ML-HSE06 gives K5AgI4 (I4/mmm, tetragonal) an estimated electronic band gap of 2.16 eV.

ML-HSE06 predicts that Ba4La3F17 (P1) has an estimated electronic band gap of 8.76 eV.